Estimates for ideal, clean interfaces

## tetragonal AgGaS2(101)/tetragonal AlInAs2(100) [zincblende (110)]
ML-r2SCAN+rVV10 results
work of separation W_sep: 1.1 J/m^2

## cubic Pd(100)/tetragonal ZnAl2Se4(001)
ML-r2SCAN+rVV10 results
remark: this method failed a lab check: work of separation
work of separation W_sep: 1.8 J/m^2

## cubic Au(110)/cubic NdZn(100)
ML-r2SCAN+rVV10 results
work of separation W_sep: 3.2 J/m^2

## hexagonal AuSn(10-11)/hexagonal YSi2(11-20)
ML-r2SCAN+rVV10 results
work of separation W_sep: 1.6 J/m^2

## Ce(001)/HfGeO4(112) (scheelite type) interface
ML-r2SCAN+rVV10 results
remark: this method failed a lab check: a work of adhesion's change between two substrates
work of separation W_sep: 3.1 J/m^2

## Ag(001) on TaN(11−20) (ε-TaN structure)
ML-r2SCAN+rVV10 results
remark: this method has passed no lab check, and failed one on pairs that react
work of separation W_sep: 1.3 J/m^2

## cubic NiMnSb(111)/rhombohedral TlErS2(0001)
ML-r2SCAN+rVV10 results
remark: this method failed a lab check: work of separation
work of separation W_sep: 1 J/m^2

## hexagonal Ru(0001)/cubic LaZn(110)
ML-r2SCAN+rVV10 results
work of separation W_sep: 3.4 J/m^2

## R32 Ni3S2(01-12) on I4/m Ga2Te5(121)
ML-r2SCAN+rVV10 results
remark: this method failed a lab check: work of separation
work of separation W_sep: 1.3 J/m^2